# Output of a DFT surrogate (not first-principles results)

Crystal	Space group	Method	Reflectance (633 nm) [%]
orthorhombic AuCaNi3Sb3	Immm	ML-r2SCAN	52.0
cubic Al6Co3CuGd3Si	I-43m	ML-r2SCAN	52.8
tetragonal barium lithium silicide (Ba2Li3Si)	P-42_1m	ML-r2SCAN	41.4
trigonal SbSr4Te7	P-3m1	ML-r²SCAN+rVV10	24.6